A fitted model's guesses for possibly hypothetical materials (not calculations)

According to ML-HSE06, C<sub>12</sub>Li<sub>12</sub>AgK<sub>5</sub>N<sub>2</sub>O<sub>22</sub>S<sub>4</sub> [No. 2] has a predicted band gap of 3.8 eV. According to ML-r2SCAN+rVV10, BaSrIn<sub>2</sub>Se<sub>5</sub> [No. 14] has a predicted band gap of 1.8 eV. At the ML-r2SCAN with HSE06's shift level, amorphous 63.9SiO<sub>2</sub>·10.1B<sub>2</sub>O<sub>3</sub>·17.8TiO<sub>2</sub>·8.3La<sub>2</sub>O<sub>3</sub> (remark: a learned potential made the glass; this method failed a lab check) shows a predicted Tauc gap of 4.7 eV. According to ML-r2SCAN, an isolated As solute atom in face-centered cubic palladium has a heat of solution from its element of -1.0 eV.